Estimates for ideal, clean interfaces

{"formula": "I4₁/a SrZnF₄(001)/Fm-3m LiF(100) interface", "xc": "ML-r2SCAN+rVV10", "ideal work of separation (W_sep) [J m⁻²]": 0.59}
{"formula": "I4/mcm Ta₂Ni(110)/P2₁/c MoO₂(010) interface", "xc": "ML-r2SCAN+rVV10", "ideal work of separation (W_sep) [J m⁻²]": 4.05}
{"formula": "P6₃/mmc Co(10-10)/Cmcm YSi(010) interface", "xc": "ML-r2SCAN+rVV10", "ideal work of separation (W_sep) [J m⁻²]": 3.34}
{"formula": "I4/m Ti5Se4(100) on R-3 Mo3Te4(10-11)", "xc": "ML-r2SCAN+rVV10", "ideal work of separation (W_sep) [J m⁻²]": 0.68}
{"formula": "Fm-3m HgPo(100) on P63/mmc Hf(10-10)", "xc": "ML-r2SCAN+rVV10", "ideal work of separation (W_sep) [J m⁻²]": 2.9}
{"formula": "Fm-3m HfC(100)/P6₃/mmc InGaO₃(10-12) interface", "xc": "ML-r2SCAN+rVV10", "remark": "this method failed a lab check: work of separation", "ideal work of separation (W_sep) [J m⁻²]": 2.09}
{"formula": "RuAl(110)–Al-terminated Ti₂AlN(0001) interface", "xc": "ML-r2SCAN+rVV10", "remark": "this method has passed no lab check, and failed one on pairs that react", "separation work [J m⁻²]": 4.09}
{"formula": "Cu(001)–IrO₂(110) interface", "xc": "ML-r2SCAN+rVV10", "remark": "this method has passed no lab check, and failed one on pairs that react", "separation work [J m⁻²]": 2.47}
{"formula": "P-62m CaAgP(10-10) on Pm-3m BaSnO3(100)", "xc": "ML-r2SCAN+rVV10", "ideal work of separation (W_sep) [J m⁻²]": 2.15}
{"formula": "C2/m TiO(20-1)/Fm-3m SrTe(100) interface", "xc": "ML-r2SCAN+rVV10", "remark": "this method failed a lab check: work of separation", "ideal work of separation (W_sep) [J m⁻²]": 0.66}
{"formula": "Fm-3m LuS(100)/P-4m2 CdZnTe₂(100) [zincblende (110)] interface", "xc": "ML-r2SCAN+rVV10", "remark": "this method failed a lab check: work of separation", "ideal work of separation (W_sep) [J m⁻²]": 0.68}
{"formula": "I4/mcm Cr₅B₃(001)/Pnma GeSe(001) interface", "xc": "ML-r2SCAN+rVV10", "remark": "this method failed a lab check: work of separation", "ideal work of separation (W_sep) [J m⁻²]": 3.57}
{"formula": "Fd-3m HfMo₂(111)/C2/c ZnSiO₃(100) interface", "xc": "ML-r2SCAN+rVV10", "remark": "this method failed a lab check: work of separation", "ideal work of separation (W_sep) [J m⁻²]": 3.55}
{"formula": "Cmcm TaB(001)/Pbcn AlTaO₄(010) interface", "xc": "ML-r2SCAN+rVV10", "remark": "this method failed a lab check: work of separation", "ideal work of separation (W_sep) [J m⁻²]": 2.41}
{"formula": "P2₁2₁2₁ Ag₂GeO₃(011)/Pm-3m RbCaF₃(110) interface", "xc": "ML-r2SCAN+rVV10", "ideal work of separation (W_sep) [J m⁻²]": 0.87}
{"formula": "Pnma LaLuO₃(100)/C2/m Al₂O₃(100) interface", "xc": "ML-r2SCAN+rVV10", "ideal work of separation (W_sep) [J m⁻²]": 1.32}
{"formula": "Nb(110)–Mo₂B(101) interface", "xc": "ML-r2SCAN+rVV10", "remark": "this method has passed no lab check, and failed one on pairs that react", "separation work [J m⁻²]": 4.96}
{"formula": "I4₁/amd Sn(101)/P4₂/mnm MgH₂(100) interface", "xc": "ML-r2SCAN+rVV10", "remark": "this method failed a lab check: work of separation", "ideal work of separation (W_sep) [J m⁻²]": 0.36}
{"formula": "R-3m KLaTe₂(0001)/P-3m1 CaI₂(0001) interface", "xc": "ML-r2SCAN+rVV10", "ideal work of separation (W_sep) [J m⁻²]": 0.15}
{"formula": "Pm-3m ZrRu(100) on Fm-3m NaF(100)", "xc": "ML-r2SCAN+rVV10", "remark": "this method failed a lab check: work of separation", "ideal work of separation (W_sep) [J m⁻²]": 1.29}
{"formula": "R-3m B₁₃C₂(01-12)/I4/mmm In(101) interface", "xc": "ML-r2SCAN+rVV10", "ideal work of separation (W_sep) [J m⁻²]": 2.23}
{"formula": "Pd(001)–MgTiO₃(0001) interface", "xc": "ML-r2SCAN+rVV10", "remark": "this method failed a lab check: a work of adhesion's change between two substrates", "separation work [J m⁻²]": 1.01}
{"formula": "Pm-3m LaCd(100) on I4/m Ti5Se4(100)", "xc": "ML-r2SCAN+rVV10", "ideal work of separation (W_sep) [J m⁻²]": 1.33}
{"formula": "P-3m1 Sb₂Te(0001)/P-3m1 ZrS₂(0001) interface", "xc": "ML-r2SCAN+rVV10", "remark": "this method failed a lab check: work of separation", "ideal work of separation (W_sep) [J m⁻²]": 0.3}